Estimates for ideal, clean interfaces

[ML-predicted r²SCAN+rVV10] Al(100)/SrP(10-10) interface (remark: this method failed a lab check: work of separation): ideal work of separation (W_sep) = 1.25 J/m²